- Ba2LaWO6 [C2/m]: ML-r2SCAN+U Debye characteristic temperature from the first moment of the phonon spectrum 499 K
- IrAgNi2Mn2Y3 [#8]: ML-r2SCAN Debye characteristic temperature from the first moment of the phonon spectrum 269 K
- Sr2BTaO6 [P21/c]: ML-r2SCAN Debye characteristic temperature from the first moment of the phonon spectrum 774 K
- TlNbS2 [#115]: ML-r2SCAN+rVV10 Debye characteristic temperature from the first moment of the phonon spectrum 369 K
- K2CrH2F8 [C2/m]: ML-r2SCAN+U Debye characteristic temperature from the first moment of the phonon spectrum 890 K
- Mn3ZnHgO8 [#166]: ML-r2SCAN+U Debye characteristic temperature from the first moment of the phonon spectrum 752 K
- SnCr2NiSe6 [#146]: ML-r2SCAN+U Debye characteristic temperature from the first moment of the phonon spectrum 311 K
- TaFe6O8 [#225]: ML-r2SCAN Debye characteristic temperature from the first moment of the phonon spectrum 579 K